orthorhombic Fr2AgAs (Cmcm) was studied in ML-r2SCAN, where its non-SOC r2SCAN band gap equals 1.0 eV.

Within ML-r2SCAN, monoclinic CsHBrF (Pm) is found to have a non-SOC r2SCAN band gap of 5.3 eV.